Machine-learning estimates, not calculations

Compound  Symmetry  Case  Method  Remark  Result
monoclinic HfO2  -  Si on O's site next to Zr on Hf's site  ML-HSE06  -  complex binding energy with E_F at the conduction band's bottom 0.08 eV
HfSiO4  I41/amd  W migration by the interstitial mechanism, zircon-type, charge 0  estimated r2SCAN  -  hopping barrier for long-range diffusion 1.17 eV
bulk 2H-WSe2  -  one Ta atom in place of a host W atom immediately neighbouring a single C interstitial  ML-HSE06  -  binding energy at E_F = mid-gap 1.12 eV
2H-MoS2  P63/mmc  calcium at a molybdenum site next to substitutional hafnium on the molybdenum sublattice  ML-predicted HSE06  -  E_B (neutral) 0.86 eV
WS2  -  Be(i) with charge +2, bulk 2H  surrogate r2SCAN  -  long-range migration barrier 0.63 eV
alpha-Al2O3  R-3c  Ga-on-Al substitution directly beside Fe on the Al sublattice  surrogate HSE06  shallow levels aren't counted  transition level above valence band (+1/0) 1.15 eV
Si3N4  -  Sb_int(+1), β-phase  ML-predicted r2SCAN  -  energy barrier for diffusion (excluding formation) 0.11 eV
zinc-blende GaAs  F-43m  one Cu atom in an interstitial position and the Fe interstitial side by side  ML-predicted HSE06  -  binding energy (positive if they attract) (Cu_i(-1) + Fe_i(0) → Cu_i–Fe_i(-1)) 0.42 eV
4H-SiC  -  Al on Si's site next to Ba on C's site  ML-estimated HSE06  -  energy released by the reaction Al_Si(-1) + Ba_C(0) → Al_Si–Ba_C(-1) 0.62 eV
zinc-blende GaP  -  Li at a Ga site paired with Zn in place of one Ga atom  ML-HSE06  -  binding energy (positive if they attract) (between neutral defects) 0.36 eV
β-Ga2O3  C2/m  single Ga vacancy immediately neighbouring Mo at a site normally held by Ga  ML-HSE06  -  stabilization energy of the pair in Mo_Ga(+2) + v_Ga(-2) → Mo_Ga–v_Ga(0) 2.97 eV
cubic In2O3  -  first-neighbour pair formed by the W_In substitutional defect and a single Te atom replacing O  surrogate HSE06  -  equilibrium binding energy at the conduction band's bottom 0.56 eV
zinc-blende ZnSe  F-43m  O on Se's site next to interstitial H  ML-predicted HSE06  shallow levels aren't counted  transition level below conduction band (+1/-1) 0.56 eV
wurtzite GaN  -  P_Ga substitutional defect and an extra Be atom between lattice sites side by side  ML-HSE06  -  binding energy of the complex formed via P_Ga(0) + Be_i(+2) → P_Ga–Be_i(+2) 1.14 eV
cuprite Cu2O  -  0 state of the interstitial Fe atom  ML-predicted r2SCAN  -  migration energy 0.55 eV
germanium  -  S_Ge-Zn_Ge complex  surrogate HSE06  -  charge-conserving binding energy for S_Ge(+2) + Zn_Ge(-2) → S_Ge–Zn_Ge(0) 1.73 eV
ZrO2  P21/c  Zn migration by the interstitial mechanism, monoclinic, charge 0  estimated r2SCAN  -  migration barrier 2.17 eV
wurtzite ZnO  P63mc  Ca_Zn-Ta_Zn pair  estimated HSE06  shallow levels aren't counted  +2/+1 transition level relative to the CBM (downward) 0.32 eV
cubic BN  -  Be replacing a B atom next to Lu at a B site  ML-estimated HSE06  shallow levels aren't counted  +1/0 transition level relative to the CBM (downward) 5.19 eV
diamond  -  I_int with charge +1  ML-predicted HSE06  -  migration enthalpy 5.59 eV
wurtzite AlN  P63mc  Hf on Al's site next to interstitial vanadium (V, which isn't a vacancy)  surrogate hybrid DFT (HSE06)  shallow levels aren't counted  (+1/0) level's depth below the conduction band minimum 1.25 eV
rutile GeO2  -  F at an O site next to a Sc atom occupying a Ge site  ML-estimated HSE06  -  binding energy (positive if they attract) (Fermi level at mid-gap) 0.83 eV
silicon  -  Si vacancy paired with interstitial Na  ML-estimated HSE06  -  binding energy (positive if they attract) (v_Si(0) + Na_i(+1) → v_Si–Na_i(+1)) 0.53 eV
InGaZnO4  P2/m  Ga_Zn substitution next to a La_In substitution, an ordered alloy  surrogate HSE06  -  binding energy (positive if they attract) (Ga_Zn(+1) + La_In(0) → Ga_Zn–La_In(+1)) 0.05 eV